BeS(110) (F-43m) with a FeNi3(111) (Pm-3m) overlayer by ML-r²SCAN+rVV10 (remark: this method failed a lab check) => ideal work of separation 1.3 J m⁻²
ZrMo2O8(001) (C2/c) with a HfRu(100) (Pm-3m) overlayer by ML-r²SCAN+rVV10 (remark: this method failed a lab check) => ideal work of separation 3.3 J m⁻²
Ti2AlC(0001) (P6_3/mmc) with a SrMg(110) (Pm-3m) overlayer by ML-r²SCAN+rVV10 (remark: this method failed a lab check) => ideal work of separation 2.2 J m⁻²
Bi2Te3(0001) (R-3m) with a Zr5Te4(110) (I4/m) overlayer by ML-r²SCAN+rVV10 (remark: this method failed a lab check) => ideal work of separation 0.5 J m⁻²
YB12(111) (Fm-3m) with a CdS(100) (F-43m) overlayer by ML-r²SCAN+rVV10 (remark: this method failed a lab check) => ideal work of separation 1.9 J m⁻²
Fm-3m Yb(111) on R-3c InBO3(10-14) by ML-r²SCAN+rVV10 (remark: this method failed a lab check) => ideal work of separation 2.9 J m⁻²
CaZn2P2(0001) (P-3m1) with a ThTe(110) (Pm-3m) overlayer by ML-r²SCAN+rVV10 (remark: this method failed a lab check) => ideal work of separation 1.4 J m⁻²
P63/mmc Cr2AlC(0001) on Fm-3m VH2(111) by ML-r²SCAN+rVV10 (remark: this method failed a lab check) => ideal work of separation 4.2 J m⁻²
CuGaS2(110) (I-42d) with a PtSb(10-10) (P6_3/mmc) overlayer by ML-r²SCAN+rVV10 (remark: this method failed a lab check) => ideal work of separation 0.6 J m⁻²
BeAl2O4(100) (Pnma) with a WTe2(001) (Pmn2_1) overlayer by ML-r²SCAN+rVV10 (remark: this method failed a lab check) => ideal work of separation 0.6 J m⁻²
Pm-3m YAg(100) on P21/c TaON(100) by ML-r²SCAN+rVV10 (remark: this method failed a lab check) => ideal work of separation 3.0 J m⁻²
LuNiSb(110) (F-43m) with a CsBr(110) (Pm-3m) overlayer by ML-r²SCAN+rVV10 (remark: this method failed a lab check) => ideal work of separation 0.6 J m⁻²
Si(111) (Fd-3m) with a Ga2Se3(010) (Cc) overlayer, coincidence cell 2 by ML-r²SCAN+rVV10 (remark: this method failed a lab check) => ideal work of separation 1.5 J m⁻²
Si(100) (Fd-3m) with a LiI(100) (Fm-3m) overlayer, coincidence cell 2 by ML-r²SCAN+rVV10 (remark: this method failed a lab check) => ideal work of separation 0.5 J m⁻²
BP(110) (F-43m) with an YH2(111) (Fm-3m) overlayer by ML-r²SCAN+rVV10 (remark: this method failed a lab check) => ideal work of separation 1.9 J m⁻²
SmRh(100) (Pm-3m) with a TiO2(101) (P4_2/mnm) overlayer by ML-r²SCAN+rVV10 (remark: this method failed a lab check) => ideal work of separation 2.6 J m⁻²
I41/amd Sn(100) on P21/c MoO2(10-1), fit 2 by ML-r²SCAN+rVV10 (remark: this method failed a lab check) => ideal work of separation 0.8 J m⁻²
HfW2(100) (Fd-3m) with a MgO(100) (Fm-3m) overlayer by ML-r²SCAN+rVV10 (remark: this method failed a lab check) => ideal work of separation 1.7 J m⁻²
TbPO4(110) (I4_1/amd) with a LaCd(110) (Pm-3m) overlayer by ML-r²SCAN+rVV10 (remark: this method failed a lab check) => ideal work of separation 1.1 J m⁻²
Fd-3m ZnRh2O4(111) on P43212 SiO2(101), fit 2 by ML-r²SCAN+rVV10 (remark: this method failed a lab check) => ideal work of separation 2.4 J m⁻²
YScO3(001) (Pnma) with a ZrH2(112) (I4/mmm) overlayer by ML-r²SCAN+rVV10 (remark: this method failed a lab check) => ideal work of separation 2.0 J m⁻²
InAs(110) (F-43m) with a Na3Sb(10-11) (P6_3/mmc) overlayer by ML-r²SCAN+rVV10 (remark: this method failed a lab check) => ideal work of separation 0.6 J m⁻²
Mo5Si3(101) (I4/mcm) with a Sb(0001) (R-3m) overlayer by ML-r²SCAN+rVV10 (remark: this method failed a lab check) => ideal work of separation 2.0 J m⁻²
Bi2Te2S(0001) (R-3m) with a SrTiO3(100) (Pm-3m) overlayer by ML-r²SCAN+rVV10 (remark: this method failed a lab check) => ideal work of separation 0.4 J m⁻²
NiMnSb(111) (F-43m) with an In(101) (I4/mmm) overlayer by ML-r²SCAN+rVV10 (remark: this method failed a lab check) => ideal work of separation 2.2 J m⁻²
LaAlO3(0001) (R-3c) with a HgCdTe2(100) (P-4m2) [zincblende (110)] overlayer by ML-r²SCAN+rVV10 (remark: this method failed a lab check) => ideal work of separation 0.5 J m⁻²
CdF2(111) (Fm-3m) with an Y2SiO5(11-1) (C2/c) overlayer by ML-r²SCAN+rVV10 (remark: this method failed a lab check) => ideal work of separation 1.2 J m⁻²
P4/mmm TiAl(110) on P4/nmm PrOI(001) by ML-r²SCAN+rVV10 (remark: this method failed a lab check) => ideal work of separation 0.3 J m⁻²
Ge4As2Si7(0001) (R-3m) with a PdSi(011) (Pnma) overlayer by ML-r²SCAN+rVV10 (remark: this method failed a lab check) => ideal work of separation 1.0 J m⁻²
La2O2Te(101) (I4/mmm) with an IrGe(001) (Pnma) overlayer, coincidence cell 2 by ML-r²SCAN+rVV10 (remark: this method failed a lab check) => ideal work of separation 1.1 J m⁻²
P63/mmc AlTi4N3(0001) on P-3m1 Tm2O2S(0001) by ML-r²SCAN+rVV10 (remark: this method failed a lab check) => ideal work of separation 2.1 J m⁻²
R-3m Ba2NF(0001) on R-3c Al2O3(0001) by ML-r²SCAN+rVV10 (remark: this method failed a lab check) => ideal work of separation 1.5 J m⁻²